Ta2CoAl8 (P4/mmm) by ML-r²SCAN → shear modulus μ 81 GPa
Al11Pb8 (Pnma) by ML-r²SCAN → shear modulus μ 15.4 GPa
Zr5ScBiN5 (No. 2) by ML-r²SCAN → shear modulus μ 89 GPa
Zr5Ge4As (No. 164) by ML-r2SCAN+rVV10 → shear modulus μ 68 GPa